ML estimates.

With ML-r2SCAN, we obtain for Ni12ZrHf11 (#44) an unscreened plasma frequency of 2.98 eV.
Calculations on TlSb (#186) with ML-r2SCAN+rVV10 yield a modulus of elasticity in shear of 14.8 GPa.
With ML-r2SCAN, we obtain for WCs2Se2S2 (#62) (temperature: 300) an average lattice thermal conductivity κ_L at 300 K without isotope scattering (Boltzmann transport equation, r2SCAN) of 0.34 W/(m·K).
With ML-r2SCAN+rVV10, we obtain for CaMg7O3 (#12) an unscreened plasma frequency of 4.15 eV.